Estimates, from a fitted model

Columns: ML-estimated fundamental gap [eV]; ML-estimated melting point T_m [K]
Na₆Mn₀.₉₅Ba₀.₀₅S₄ | 2.72 1243
BaAgBi0.85As0.15 | 0.32 1169
EuI0.1Cl0.9O | 2.55 1503
SrSiP₁.₈Nb₀.₂O₈ | 4.51 1434
Ti₃La₂K₂S₁₀ | 1.27 1315
Cd₈Mg₂LuLaS₁₃ | 2.60 1470
Sr2MgMo0.97W0.03O6 | 2.67 2188
Ce₂BaS₄ (space group I4̄3d, #220) | 2.11 2070
Cs₀.₂₂Rb₀.₇₈FeS₂ | 1.30 1140
Eu2Ge2O7 | 3.47 1757
Si0.9Ti0.1NF | 4.03 1265
Ba1.92Zn0.08HgS5 | 2.43 1187
GeNiS₃ | 1.55 1189
Cs₀.₈₃Rb₀.₁₇SnI₃ (space group Pnma, #62) | 1.51 663
Ba₃NiO₆Sc | 1.24 1858
Pb₀.₉Sn₀.₁S | 0.51 1202
In₁.₉₂Ga₀.₀₈S₃ | 2.23 1261
BaNb4O11 (space group P6322) | 3.46 1722
VCsO₂F₂ | 3.03 738
Sr5SbN5 | 0.85 1400
Dy₂As₀.₅Cr₀.₅SbO₇ | 3.03 1866
Bi₂Ag₂Al₂Se₃Br₈ | 1.89 683
CdTe₄Fe₂ | 0.25 1038
OsFeSm₂O₆ | 0.50 1767
Li₀.₂Rb₀.₈F | 10.01 935
Hg₃Na₂Se₄ (space group Ibam, #72) | 1.57 925
ErAg₃S₃ | 1.73 1276
Zn₀.₉₉In₀.₀₁Sb₀.₀₁Te₀.₉₉ | 2.18 1479
AlDy₄AsS₉ | 2.27 1480
NdIn₃O₆ | 3.17 2155
Cu₂CdSnO₀.₇₅S₃.₂₅ | 1.41 1158
Ag₃PSe₃ | 1.99 784